Values estimated by a neural network (not first-principles results)

With ML-HSE06, we obtain for monoclinic TiSmNaO$_4$ (Pc, no. 7) a high-frequency polarizability α$_∞$ of 10.5 Å³ per formula unit.

With ML-r²SCAN+U and HSE06, we obtain for triclinic MnCuF$_6$ (P$\bar{1}$, no. 2) a high-frequency polarizability α$_∞$ of 8.5 Å³ per formula unit.

With ML-HSE06, we obtain for tetragonal BiVPt$_2$Zr$_2$ (I$\bar{4}$2d, no. 122) a high-frequency polarizability α$_∞$ of 26.4 Å³ per formula unit.

Calculations on LiSbSe2 (Pnma) with ML-r²SCAN and r²SCAN+rVV10 yield a high-frequency polarizability α$_∞$ of 17.4 Å³ per formula unit.

Calculations on hexagonal K$_3$As (P6$_3$/mmc, no. 194) with ML-HSE06 yield a high-frequency polarizability α$_∞$ of 21.5 Å³ per formula unit.

With ML-r2SCAN, we obtain for rhombohedral La$_2$TeF$_4$ (R$\bar{3}$m, no. 166) a high-frequency polarizability α$_∞$ of 16.2 Å³ per formula unit.

With ML-r²SCAN+U and HSE06, we obtain for SrCa7Mn4Bi4O24 (C2) a high-frequency polarizability α$_∞$ of 60.9 Å³ per formula unit.

With ML-HSE06, we obtain for hexagonal MnKP$_3$O$_9$ (P$\bar{6}$c2, no. 188) a high-frequency polarizability α$_∞$ of 14.7 Å³ per formula unit.

Calculations on trigonal Mg$_3$CdO$_4$ (P3m1, no. 156) with ML-r2SCAN yield a high-frequency polarizability α$_∞$ of 11.0 Å³ per formula unit.

Calculations on orthorhombic Bi$_2$Y$_4$S$_9$ (Pnma, no. 62) with ML-r²SCAN and r²SCAN+rVV10 yield a high-frequency polarizability α$_∞$ of 61.6 Å³ per formula unit.

With ML-r2SCAN, we obtain for monoclinic Ta$_2$CaSr$_3$O$_9$ (Pm, no. 6) a high-frequency polarizability α$_∞$ of 24.9 Å³ per formula unit.

With ML-r2SCAN, we obtain for cubic B (Fd$\bar{3}$m, no. 227) a high-frequency polarizability α$_∞$ of 2.49 Å³ per formula unit.

With ML-HSE06, we obtain for orthorhombic SrBa$_2$O$_3$ (Cmc2$_1$, no. 36) a high-frequency polarizability α$_∞$ of 13.2 Å³ per formula unit.

With ML-r²SCAN and HSE06, we obtain for monoclinic TaHoSr$_2$O$_6$ (P2$_1$/c, no. 14) a high-frequency polarizability α$_∞$ of 16.2 Å³ per formula unit.

With ML-HSE06, we obtain for orthorhombic Mg$_3$Li$_2$Ge$_2$S$_8$ (Pnma, no. 62) a high-frequency polarizability α$_∞$ of 40.0 Å³ per formula unit.

With ML-HSE06, we obtain for Mo2CrCsO8 (No. 62) a high-frequency polarizability α$_∞$ of 21.5 Å³ per formula unit.

Calculations on tetragonal TaLuO$_4$ (I4$_1$/a, no. 88) with ML-HSE06 yield a high-frequency polarizability α$_∞$ of 8.5 Å³ per formula unit.

Calculations on cubic Lu$_2$ZnO$_4$ (Fd$\bar{3}$m, no. 227) with ML-r2SCAN yield a high-frequency polarizability α$_∞$ of 11.0 Å³ per formula unit.

Calculations on monoclinic YLuO$_4$ (C2/m, no. 12) with ML-HSE06 yield a high-frequency polarizability α$_∞$ of 9.1 Å³ per formula unit.

With ML-HSE06, we obtain for Gd3MgHO5 (Cmc21) a high-frequency polarizability α$_∞$ of 15.0 Å³ per formula unit.

Calculations on monoclinic SrRa$_5$O$_6$ (C2/m, no. 12) with ML-r2SCAN yield a high-frequency polarizability α$_∞$ of 32.4 Å³ per formula unit.

Calculations on monoclinic C$_{13}$H$_{17}$N$_3$O (Cc, no. 9) with ML-r2SCAN yield a high-frequency polarizability α$_∞$ of 24.4 Å³ per formula unit.

Calculations on orthorhombic Be$_2$TiGe$_2$O$_6$F$_6$ (Aea2, no. 41) with ML-r2SCAN yield a high-frequency polarizability α$_∞$ of 18.3 Å³ per formula unit.

Calculations on C23H15NO (P-1) with ML-HSE06 yield a high-frequency polarizability α$_∞$ of 38.8 Å³ per formula unit.